Machine-learning estimates, not calculations

polar orthorhombic HfO2, F at an interstitial site directly beside La at a site normally held by Hf / ML-estimated HSE06 / binding energy, neutral complex from neutral partners 1.44 eV